amorphous As28Ge21Sb27Te24 | ML-r2SCAN meta-GGA (remark: a learned potential made the glass) | static dielectric constant: 30.9
Al25.8Si15.1O39.6N19.5 glass | ML-r2SCAN meta-GGA (remark: a learned potential made the glass) | static dielectric constant: 8.2
amorphous Sb20Si12Se48B20 | ML-r2SCAN meta-GGA (remark: a learned potential made the glass) | static dielectric constant: 11.9
bismuth aluminum silicon yttrium oxide glass (Bi0.4Al0.35Si0.17Y0.08O1.585) | ML-r2SCAN meta-GGA (remark: a learned potential made the glass) | static dielectric constant: 14.6
boron silicon tellurium lanthanum oxide glass (B0.56Si0.22Te0.13La0.09O1.675) | ML-r2SCAN meta-GGA (remark: a learned potential made the glass) | static dielectric constant: 6.73
amorphous Ta59La41 oxide | ML-r2SCAN meta-GGA (remark: a learned potential made the glass) | static dielectric constant: 20.4
Se-Ga-Mo-Te glass (28 at.% Ga, 27 at.% Mo and 13 at.% Te, balance Se) | ML-r2SCAN meta-GGA (remark: a learned potential made the glass) | static dielectric constant: 15.9
amorphous Y47N53 at 2.402 g/cm³ | ML-r2SCAN meta-GGA (remark: a learned potential made the glass) | static dielectric constant: 18.1
S-Ge-Se glass (31 at.% Ge and 6 at.% Se, balance S) | ML-r2SCAN meta-GGA (remark: a learned potential made the glass) | static dielectric constant: 6.02
amorphous Al84As9La7 oxide | ML-r2SCAN meta-GGA (remark: a learned potential made the glass) | static dielectric constant: 10.0
Si0.515C0.227N0.258:H glass (34 at.% H, ρ = 2.694 g/cm³) | ML-r2SCAN meta-GGA (remark: a learned potential made the glass) | static dielectric constant: 8.7
Si27.7Ba15.6O27.8N28.9 glass | ML-r2SCAN meta-GGA (remark: a learned potential made the glass) | static dielectric constant: 11.3
amorphous P72Pb28 oxide | ML-r2SCAN meta-GGA (remark: a learned potential made the glass) | static dielectric constant: 9.7
Si-Ge-Ti-Li-O glass (cation ratio Si:Ge:Ti:Li = 77:13:5:5) | ML-r2SCAN meta-GGA (remark: a learned potential made the glass) | static dielectric constant: 4.47
zirconium yttrium oxide glass (Zr0.66Y0.34O1.83) | ML-r2SCAN meta-GGA (remark: a learned potential made the glass) | static dielectric constant: 22.3
Se-As-Sb glass (33 at.% As and 28 at.% Sb, balance Se) | ML-r2SCAN meta-GGA (remark: a learned potential made the glass) | static dielectric constant: 21.9
amorphous Ti-Al-Nb-O (cation ratio Ti:Al:Nb = 70:19:11) | ML-r2SCAN meta-GGA (remark: a learned potential made the glass) | static dielectric constant: 25.0
amorphous Si81Al16P3 oxide | ML-r2SCAN meta-GGA (remark: a learned potential made the glass) | static dielectric constant: 4.13
ZTO glass (Zn:Sn = 73:27) | ML-r2SCAN meta-GGA (remark: a learned potential made the glass) | static dielectric constant: 14.0
P-Ge-Se-Si glass (30 at.% Ge, 20 at.% Se and 9 at.% Si, balance P) | ML-r2SCAN meta-GGA (remark: a learned potential made the glass) | static dielectric constant: 15.0
Te-In-Ge glass (11 at.% In and 6 at.% Ge, balance Te) | ML-r2SCAN meta-GGA (remark: a learned potential made the glass) | static dielectric constant: 34.5
Se-Sb-Ge glass (33 at.% Sb and 18 at.% Ge, balance Se) | ML-r2SCAN meta-GGA (remark: a learned potential made the glass) | static dielectric constant: 23.4
(Ge0.6Zr0.4)O2 glass | ML-r2SCAN meta-GGA (remark: a learned potential made the glass) | static dielectric constant: 11.7
Hf31.5Al3.9O56.2N8.4 glass | ML-r2SCAN meta-GGA (remark: a learned potential made the glass) | static dielectric constant: 19.7
Si24.8La11.5Al8O10N45.8 glass | ML-r2SCAN meta-GGA (remark: a learned potential made the glass) | static dielectric constant: 14.4
Te-Ge-P-W glass (21 at.% Ge, 16 at.% P and 11 at.% W, balance Te) | ML-r2SCAN meta-GGA (remark: a learned potential made the glass) | static dielectric constant: 23.9
Ti-B-H glass (31 at.% B and 6 at.% H, balance Ti, ρ = 3.063 g/cm³) | ML-r2SCAN meta-GGA (remark: a learned potential made the glass) | static dielectric constant: 16.3
Si34.3Ca1.8O51.1N12.8 glass | ML-r2SCAN meta-GGA (remark: a learned potential made the glass) | static dielectric constant: 5.14
amorphous Au65Lu35 oxide | ML-r2SCAN meta-GGA (remark: a learned potential made the glass) | static dielectric constant: 15.0
tantalum zirconium hafnium oxide glass (Ta0.63Zr0.26Hf0.11O2.315) | ML-r2SCAN meta-GGA (remark: a learned potential made the glass) | static dielectric constant: 19.8
Nb-B-Ta-O glass (cation ratio Nb:B:Ta = 86:10:4) | ML-r2SCAN meta-GGA (remark: a learned potential made the glass) | static dielectric constant: 21.9
amorphous Zr55Si45 oxide | ML-r2SCAN meta-GGA (remark: a learned potential made the glass) | static dielectric constant: 11.9